* strontium magnesium phosphide Sr$_2$Mg$_2$P$_3$ (space group C2/m): ML-r²SCAN+rVV10 effective mass (holes) 0.7 m₀
* Hf$_2$Zn$_3$CrGeS$_{10}$ (space group R3): ML-r2SCAN meta-GGA (remark: without LO-TO splitting) highest-frequency Γ mode without LO–TO splitting 362 1/cm
* β-In$_{0.5}$Al$_{1.5}$O$_3$/β-Ga$_{1.5}$Al$_{0.5}$O$_3$ heterostructure, coherently strained to (010)-oriented β-Al$_{1.25}$In$_{0.5}$Ga$_{0.25}$O$_3$: an ML model of a dielectric-dependent hybrid+SOC (remark: this method failed a lab check) valence band lineup (first layer measured from the second layer) -0.3 eV
* calcium platinum antimonide CaPt$_4$Sb$_{12}$ (space group Im$\bar{3}$), interstitial antimony diffusion, path: the easiest: ML-r²SCAN on a learned potential's paths migration barrier 0.6 eV